# Neural-network predictions for possibly hypothetical materials (not simulated directly)

When the β-Al₀.₇₅In₀.₅Ga₀.₇₅O₃–β-Ga₀.₇₅Al₁.₂₅O₃ heterointerface, coherently strained to (2̄01)-oriented β-Al₀.₇₅In₀.₅Ga₀.₇₅O₃ is calculated with an ML model of a dielectric-dependent hybrid + spin-orbit coupling (remark: this method failed a lab check), the conduction band offset E_c(β-Al₁.₂₅Ga₀.₇₅O₃) − E_c(β-Al₀.₇₅In₀.₅Ga₀.₇₅O₃) is 0.64 eV. We ran ML-r2SCAN+rVV10 on the GePTe bilayer (remark: this method failed a lab check) and found that its interfacial work of separation is 0.292 J/m2. When RbTl₂InCl₆ in #148 is calculated with ML-HSE06, the predicted E_g is 4.72 eV. We ran ML-r2SCAN+rVV10 on monolayer MoSSe (S side down) on Ni(111) and found that its work per unit area to rigidly separate the interface is 1.48 J/m2. We ran ML-r2SCAN+U on FeV2MoO6 in R3 and found that its formation energy from the elements is -2.17 eV per atom. When Ni2PdPt3 in P4/mmm is calculated with ML-r2SCAN, the predicted E_g is 0.00 eV. When monolayer MoSi2N4 on NbS2 is calculated with ML-r2SCAN+rVV10, the work per unit area to rigidly separate the interface is 0.32 J/m2. When Al on Ge's site in CdGeN2 in Pna21 is calculated with ML-HSE06 (remark: further charges may be stable), the trap level E_t − E_v (0/-) is 0.41 eV.